crystal  symmetry  theory  remark  predicted VBM–CBM gap [eV]
Cu2Cd3Br8  C2/m, #12  ML-HSE06  -  2.62
Be3SbN  P63/mmc, #194  ML-DD-r²SCANH with spin-orbit coupling  -  0.93
Ba5Mg10As12  Cccm  ML-HSE06  -  0.48
C7H10GaNO4S  P-1  ML-HSE06  -  4.61
C14H18N2O3S  P-1, #2  ML-HSE06  -  4.09
Ba2Bi2O2Se3  C2/m, #12  ML-HSE06  -  1.90
Ca3WN4  P-421c, #114  ML-HSE06  -  3.52
Ag2HgGeO2S2  Fmm2, #42  ML-GW (G0W0 from HSE06)  -  1.22
C12H11ClN2O3  P21, #4  ML-HSE06  -  3.71
Hf5O9S  Pca21, #29  ML-HSE06  -  3.44
Ba4CaMo3O12  Immm, #71  ML-HSE06  -  0.74
CsNa2Li3Bi2F12  P-1, #2  ML-HSE06  -  6.24
Al3Cd2HgTe6  P-1  ML-HSE06 with spin-orbit coupling  -  1.53
K2Ca5NiAs10  C2/m, #12  ML-HSE06  -  0.64
Cu3(NbO4)2·H2O  C2/c, #15  ML-HSE06  -  3.68
C18H22N4O4  Pccm, #49  ML-DD-RSH-CAM with spin-orbit coupling  -  5.26
Mg2O(NO3)2  Pa-3, #205  ML-GW (G0W0 from r²SCAN)  -  7.33
Cs3Cd8InGa3AgTe16  P-3m1  ML-HSE06  -  1.00
Cu2Cd3SiS6  P212121, #19  ML-HSE06  -  2.08
NdBi3Se6  P21/m  ML-HSE06  4f levels left out  1.44
BaNi2  P6/mmm, #191  ML-HSE06  -  0.00
CaRu3O12  R3c, #161  ML-HSE06  -  0.19
Na3Sr2Bi5S11  Pnnm  ML-HSE06  -  1.91
LaZrCo2Sb2  P-4m2, #115  ML-HSE06  -  0.00